Rough figures, taken from calculations and perturbed at random

monoclinic HfO2, interstitial H beside F replacing an O atom by approximate HSE06 → transition level for +2/0 relative to the VBM 3.46 eV